Neural-network predictions for real and hypothetical materials.

an ML model of the study of adsorption in HSE06 (starting from r2SCAN+rVV10's structures) gives the (103) surface of SnIn3Te2 in I4/mmm a HSE06 adsorption energy of CO of -0.06 eV. ML-HSE06 gives C16H22ORu in P-1 an estimated bandgap of 4.03 eV. ML-r2SCAN+rVV10 gives Cs and Sn on each other's sites in FrCsSn4Cl10 in Pmc21 (charge: 0) an antisite pair formation energy (nearby sites) of 0.37 eV. ML-r2SCAN predicts that a solid solution of beryllium in copper at a temperature of 850 K has a free energy of solute segregation to grain boundaries of -0.40 eV.